Estimates, from a fitted model

For each compound: ML-estimated formation enthalpy [eV/atom]; ML-estimated mean atomic volume [Å³ per atom]
Th2Dy2O7: -4.09, 14.5
PuIn (Pm-3m): -0.53, 26
Cr3AmI9Cl3: -0.96, 33
Y2.87Th0.13Fe5O12: -2.60, 11.9
Sb3Th5 (P63/mcm): -0.90, 30
U2GeH4Se10: -0.62, 23
Ni4Ga9U6: -0.45, 18.6
ThCa9Ge4O7: -2.31, 19.2